## Ga(010) bonded to MgF2(110)
ML-r2SCAN+rVV10 results
remark: this method failed a lab check
work of separation: 0.44 J/m²

## Sr(111) on HfSi(111) (FeB structure)
ML-r2SCAN+rVV10 results
remark: this method failed a lab check
work of separation: 1.68 J/m²

## Pb(001) bonded to Ta2C(0001)
ML-r2SCAN+rVV10 results
remark: this method failed a lab check
work of separation: 2.50 J/m²

## Rh(111) bonded to N-terminated ε-TaN-structured TaN(11−21)
ML-r2SCAN+rVV10 results
remark: this method failed a lab check
work of separation: 3.50 J/m²

## K(110) bonded to HfN(110)
ML-r2SCAN+rVV10 results
remark: this method failed a lab check
work of separation: 1.20 J/m²

## Fe(110) bonded to WB(112)
ML-r2SCAN+rVV10 results
remark: this method failed a lab check
work of separation: 4.62 J/m²

## Pb(111) bonded to V-terminated SrVO3(001)
ML-r2SCAN+rVV10 results
remark: this method failed a lab check
work of separation: 0.65 J/m²

## Pt3Sn(111) bonded to YTaO4(−111)
ML-r2SCAN+rVV10 results
remark: this method failed a lab check
work of separation: 0.86 J/m²

## Co(0001) bonded to BaO-terminated BaTiO3(001)
ML-r2SCAN+rVV10 results
remark: this method failed a lab check
work of separation: 0.76 J/m²

## Cu3Au(111) bonded to NiSi2(111)
ML-r2SCAN+rVV10 results
remark: this method failed a lab check
work of separation: 2.55 J/m²

## Ni(111) bonded to LaGaO3(120)
ML-r2SCAN+rVV10 results
remark: this method failed a lab check
work of separation: 1.51 J/m²

## Cu(111) bonded to V2O5(001)
ML-r2SCAN+rVV10 results
remark: this method failed a lab check
work of separation: 1.00 J/m²

## Cr(110) on CoSi(110) (FeSi structure)
ML-r2SCAN+rVV10 results
remark: this method failed a lab check
work of separation: 3.96 J/m²

## Be(0001) on V2C(110) (ζ-Fe2N structure)
ML-r2SCAN+rVV10 results
remark: this method failed a lab check
work of separation: 3.77 J/m²

## Au(111) on Ga-ended Ti2GaC(0001) (211 MAX structure)
ML-r2SCAN+rVV10 results
remark: this method failed a lab check
work of separation: 2.54 J/m²

## Bi(0001) bonded to YF3(001)
ML-r2SCAN+rVV10 results
remark: this method failed a lab check
work of separation: 0.30 J/m²